Learned estimates of DFT results for real and hypothetical materials:

[ML-r2SCAN+rVV10] scheelite-type potassium perrhenate, neutral oxygen vacancy, O-rich conditions: formation energy E_f = 4.29 eV
[ML-r²SCAN] TaPd9In2 (P4/mmm), neutral tantalum vacancy, Ta-rich conditions: formation energy E_f = 3.54 eV
[ML-HSE06] GaTiO3 (P-31m), neutral oxygen vacancy, O-rich conditions: formation energy E_f = 4.70 eV
[ML-r²SCAN] CaIrP (P-6m2), neutral phosphorus vacancy, P-rich conditions: formation energy E_f = 3.22 eV
[ML-r²SCAN] PrZnGeO (P4/nmm), neutral O vacancy, O-rich: formation energy E_f = 5.82 eV
[ML-r²SCAN] sodium triniobate (NaNb3O8) (P21/c), neutral oxygen vacancy, O-rich conditions: formation energy E_f = 5.40 eV
[ML-r²SCAN] MgTa2V2W12Os2 (C2/m), neutral magnesium vacancy, Mg-rich conditions: formation energy E_f = 2.52 eV
[ML-r²SCAN] LiMg2InS4 (P2/m), neutral lithium vacancy, Li-rich conditions: formation energy E_f = 3.55 eV
[ML-r²SCAN] FeCuGe4 (I4/mcm), neutral copper vacancy, Cu-rich conditions: formation energy E_f = 0.35 eV
[ML-r²SCAN] BaPbSnO4 (P212121), neutral O vacancy, O-rich: formation energy E_f = 3.44 eV
[ML-r²SCAN] ScHfNi (Pnma), neutral nickel vacancy, Ni-rich conditions: formation energy E_f = 2.13 eV
[ML-r²SCAN] NiS2O7 (P-1), neutral nickel vacancy, Ni-rich conditions: formation energy E_f = 6.10 eV
[ML-r²SCAN] Ba2Sr2Lu6O13 (C2/c), neutral O vacancy, O-rich: formation energy E_f = 6.87 eV
[ML-r²SCAN] TcAg2Zn (P4/nmm), neutral silver vacancy, Ag-rich conditions: formation energy E_f = 0.65 eV
[ML-r²SCAN] Zr2SnO6 (C2/m), neutral tin vacancy, Sn-rich conditions: formation energy E_f = 10.77 eV
[ML-r²SCAN] HfZrGe2O8 (I-4), neutral hafnium vacancy, Hf-rich conditions: formation energy E_f = 16.49 eV
[ML-r²SCAN] Sr2HfTiO6 (Fm-3m), neutral hafnium vacancy, Hf-rich conditions: formation energy E_f = 15.49 eV
[ML-r²SCAN] InPdTe (Cc), neutral Te vacancy, Te-rich: formation energy E_f = 2.10 eV
[ML-r²SCAN] Y2Pt4CuAs3 (P-4m2), neutral copper vacancy, Cu-rich conditions: formation energy E_f = 0.07 eV
[ML-r²SCAN] BaSr3Ca2Ag4 (P-31m), neutral strontium vacancy, Sr-rich conditions: formation energy E_f = 1.26 eV
[ML-r²SCAN] CeScSi (I4/mmm), neutral Ce vacancy, Ce-rich: formation energy E_f = 2.78 eV
[ML-r2SCAN+rVV10] Li6Ge2Se7 (C2/c), neutral selenium vacancy, Se-rich conditions: formation energy E_f = 1.38 eV
[ML-r²SCAN] LaYRuO5 (P-1), neutral oxygen vacancy, O-rich conditions: formation energy E_f = 3.83 eV
[ML-r²SCAN] La2Os2O7 (Fd-3m), neutral La vacancy, La-rich: formation energy E_f = 7.43 eV
[ML-r²SCAN] CdHf6N4 (Cmcm), neutral nitrogen vacancy, N-rich conditions: formation energy E_f = 3.58 eV
[ML-r2SCAN+rVV10] arsenic(III) sulfide (As2S3) (P21/m), neutral arsenic vacancy, As-rich conditions: formation energy E_f = 1.29 eV
[ML-r²SCAN] Mg6Hf13N19 (R-3), neutral nitrogen vacancy, N-rich conditions: formation energy E_f = 4.29 eV
[ML-r²SCAN] SrInGaS4 (R3m), neutral gallium vacancy, Ga-rich conditions: formation energy E_f = 4.17 eV
[ML-r²SCAN] SrMg2Zn9 (R-3m), neutral magnesium vacancy, Mg-rich conditions: formation energy E_f = 0.95 eV
[ML-r2SCAN+rVV10] B4Sb3As (P-43m), neutral Sb vacancy, Sb-rich: formation energy E_f = 3.88 eV
[ML-r²SCAN] Sr11Mg2Si10 (C2/m), neutral silicon vacancy, Si-rich conditions: formation energy E_f = 1.62 eV
[ML-r²SCAN] NaYAs2O7 (C2), neutral sodium vacancy, Na-rich conditions: formation energy E_f = 5.93 eV